Task: estimate the ML-r2SCAN+rVV10 result for non-crystalline B57N27H16 (mass density 1.821 g cm⁻³) (remark: a learned potential made the glass; the potential biases the coordination).
Answer: mean coordination number (MCN) 3.9

Q: What does ML-DFT-r2SCAN give for GdMnNb8Sn2 in #81?
A: The localised surface plasmon Q factor (−ε_1/ε_2) for 633 nm light is 0.09.